Wherever a method is named below, the value is a machine-learned estimate of what it would give, not a calculation or measurement. Some random noise has been added.

The table lists the ML-predicted HSE06 neutral complex binding energy for zinc-blende ZnSe in which a single Se vacancy has captured the Pd_i defect as about 3.2 eV.
We report the ML-predicted HSE06 complex binding energy (sum of the two neutral formation energies minus that of the neutral pair) for a single H adatom in the first coordination shell of a single Re atom replacing Te in monolayer MoTe2 as 2.3 eV.
Turning to Hf at an interstitial site immediately neighbouring Ag substituting for Si in Si2N2O, the ML-predicted HSE06 association energy (energy released on pairing, with all species neutral) amounts to 10.4 eV.
The pairing energy (isolated neutral defects minus neutral pair, positive if bound) that ML-predicted HSE06 assigns to a defect pair in In0.5Ga0.5As, with In and Ga in alternate (001) planes (the real alloy is mostly random) with one Au atom in an interstitial position next to a single F interstitial is 1.1 eV.
With ML-predicted HSE06, the binding energy (neutral pair relative to its separate neutral parts, positive if bound) for Ti at an interstitial site in the first coordination shell of a single Li interstitial in bulk 2H-WSe2 is 0.63 eV.
